# Approximate values from a learned model for real and hypothetical materials (not simulated directly)

When monolayer BiOBr on Al(100) is calculated with ML-r2SCAN+rVV10, the unrelaxed work of separation W_sep is 0.26 J m-2.
When the Zn(0001)/1L-GeS contact is calculated with ML-r2SCAN+rVV10, the unrelaxed work of separation W_sep is 0.54 J m-2.
When the PdTe₂/1L-PdSe₂ contact is calculated with ML-r2SCAN+rVV10, the unrelaxed work of separation W_sep is 0.30 J m-2.
We ran ML-r2SCAN+rVV10 on the Cu(110)/1L-phosphorene contact and found that its unrelaxed work of separation W_sep is 1.67 J m-2.
When the Bi(011̄2)/1L-Sb₂Te₃ contact is calculated with ML-r2SCAN+rVV10, the unrelaxed work of separation W_sep is 0.36 J m-2.
We ran ML-r2SCAN+rVV10 on the Y(101̄0)/1L-GaS contact and found that its unrelaxed work of separation W_sep is 6.24 J m-2.
We ran ML-r2SCAN+rVV10 on the Mo(100)/1L-arsenene contact and found that its unrelaxed work of separation W_sep is 4.85 J m-2.
When the Ag(110)/1L-PtS₂ contact is calculated with ML-r2SCAN+rVV10, the unrelaxed work of separation W_sep is 0.93 J m-2.
When the Cu₃Au(111)/1L-MoSSe (Se side down) contact is calculated with ML-r2SCAN+rVV10, the unrelaxed work of separation W_sep is 0.75 J m-2.
When the Au(111)/1L-α-In₂Se₃ (tetrahedral In down) contact is calculated with ML-r2SCAN+rVV10, the unrelaxed work of separation W_sep is 0.51 J m-2.
We ran ML-r2SCAN+rVV10 on the TiN(100)/1L-PtSe₂ contact and found that its unrelaxed work of separation W_sep is 1.02 J m-2.
When the Nb₂GaSe₂/1L-SnSe contact is calculated with ML-r2SCAN+rVV10, the unrelaxed work of separation W_sep is 0.44 J m-2.
We ran ML-r2SCAN+rVV10 on the HfTe₂/1L-SnO contact and found that its unrelaxed work of separation W_sep is 0.20 J m-2.
We ran ML-r2SCAN+rVV10 on the Ni(100)/1L-α-In₂Se₃ (tetrahedral In down) contact and found that its unrelaxed work of separation W_sep is 3.63 J m-2.
When the Au(100)/1L-PtTe₂ contact is calculated with ML-r2SCAN+rVV10, the unrelaxed work of separation W_sep is 1.06 J m-2.
When the Ga(010)/1L-SnO contact is calculated with ML-r2SCAN+rVV10, the unrelaxed work of separation W_sep is 0.96 J m-2.
When the Td-MoTe₂/1L-PtSe₂ contact is calculated with ML-r2SCAN+rVV10, the unrelaxed work of separation W_sep is 0.28 J m-2.
When monolayer GaTe on Sn(100) is calculated with ML-r2SCAN+rVV10, the unrelaxed work of separation W_sep is 0.32 J m-2.
When the ZrSiS/1L-InSe contact is calculated with ML-r2SCAN+rVV10, the unrelaxed work of separation W_sep is 0.30 J m-2.
We ran ML-r2SCAN+rVV10 on the Ta(111)/1L-WSSe (Se side down) contact and found that its unrelaxed work of separation W_sep is 1.20 J m-2.
When the W(111)/1L-WSi₂N₄ contact is calculated with ML-r2SCAN+rVV10, the unrelaxed work of separation W_sep is 0.48 J m-2.
We ran ML-r2SCAN+rVV10 on the Td-MoTe₂/1L-ZrS₂ contact and found that its unrelaxed work of separation W_sep is 0.27 J m-2.
We ran ML-r2SCAN+rVV10 on the VS₂/1L-SnSe₂ contact and found that its unrelaxed work of separation W_sep is 0.26 J m-2.
When the Ta₂Se/1L-InSe contact is calculated with ML-r2SCAN+rVV10, the unrelaxed work of separation W_sep is 0.30 J m-2.
When the NiSi₂(110)/1L-ZrNCl contact is calculated with ML-r2SCAN+rVV10, the unrelaxed work of separation W_sep is 0.28 J m-2.
When the Cr(110)/1L-phosphorene contact is calculated with ML-r2SCAN+rVV10, the unrelaxed work of separation W_sep is 5.05 J m-2.
We ran ML-r2SCAN+rVV10 on the Cd(101̄0)/1L-InSe contact and found that its unrelaxed work of separation W_sep is 0.34 J m-2.
We ran ML-r2SCAN+rVV10 on the Ta₂Se/1L-ZrS₂ contact and found that its unrelaxed work of separation W_sep is 0.43 J m-2.
We ran ML-r2SCAN+rVV10 on the Sb(0001)/1L-ZrS₃ contact and found that its unrelaxed work of separation W_sep is 0.28 J m-2.
We ran ML-r2SCAN+rVV10 on the NbN(100)/1L-WS₂ contact and found that its unrelaxed work of separation W_sep is 1.01 J m-2.
When monolayer GeSe on Pt(100) is calculated with ML-r2SCAN+rVV10, the unrelaxed work of separation W_sep is 3.01 J m-2.
When the TiS₂/1L-SnS₂ contact is calculated with ML-r2SCAN+rVV10, the unrelaxed work of separation W_sep is 0.23 J m-2.